Estimated by a model fitted to DFT

At the surrogate r²SCAN+rVV10 level, Fm-3m YH2(110) on F-43m ZnS(100) (remark: this method failed a lab check: work of separation) shows a work of separation W_sep of 1.85 J m⁻².
At the surrogate r²SCAN+rVV10 level, Pm-3m HoHg(100) on Fm-3m ZrN(100) shows a work of separation W_sep of 2.32 J m⁻².
At the surrogate r²SCAN+rVV10 level, a film of tetragonal CuAlSe2(101) on monoclinic Nb2O5(111) shows a work of separation W_sep of 0.5 J m⁻².
According to surrogate r²SCAN+rVV10, a film of cubic Co(100) on cubic ScSe(100) has a work of separation W_sep of 2.06 J m⁻².
At the surrogate r²SCAN+rVV10 level, Li(110) on Re-ended ReB2(0001) (rhenium diboride structure) (remark: this method has passed no lab check, and failed one on pairs that react) shows a work of separation W_sep of 2.29 J m⁻².
At the surrogate r²SCAN+rVV10 level, a film of orthorhombic Ti9Se2(100) on trigonal HfTe2(0001) shows a work of separation W_sep of 1.66 J m⁻².
According to surrogate r²SCAN+rVV10, a film of SnSe(100) (Pnma) on trigonal SnSe2(0001) has a work of separation W_sep of 0.33 J m⁻².
According to surrogate r²SCAN+rVV10, Pm-3m ScPt3(100) on P4/mmm Ba2Nb5O9(001) has a work of separation W_sep of 2.33 J m⁻².
At the surrogate r²SCAN+rVV10 level, a film of tetragonal Zr2Si(001) on orthorhombic MoGe2(001) shows a work of separation W_sep of 3.98 J m⁻².
At the surrogate r²SCAN+rVV10 level, I41/amd Mo2N(101) on Fm-3m PtIn2(111) shows a work of separation W_sep of 3.26 J m⁻².
At the surrogate r²SCAN+rVV10 level, a film of hexagonal NbAu2(10-11) on cubic ScAuSn(110) (remark: this method failed a lab check: work of separation) shows a work of separation W_sep of 2.88 J m⁻².
At the surrogate r²SCAN+rVV10 level, a film of orthorhombic Cu3Al(001) on orthorhombic RuAl2(101) (remark: this method failed a lab check: work of separation) shows a work of separation W_sep of 3.44 J m⁻².